Surrogate-model predictions

compound	symmetry	case	method	remark	ε(+3/+1) referenced to the valence band edge [eV]
wurtzite GaN	P63mc	Cl on N's site next to interstitial Li	ML-HSE06	shallow levels aren't counted	2.51